Predictions of a model fitted to DFT for known or invented materials (not first-principles results):

When Cs2Au2ZrSe4 (C222) is calculated with ML-r2SCAN+rVV10, the CBM effective mass is 0.32 mₑ.
When K$_4$Li$_5$(GaO$_3$)$_3$ (C2/c) is calculated with ML-r²SCAN, the CBM effective mass is 0.46 mₑ.